# A fitted model's guesses (not first-principles results)

Calculations on IrMoCu4CaBaO11 (space group No. 1) with ML-r2SCAN yield a stiffness coefficient c11 of 201 GPa.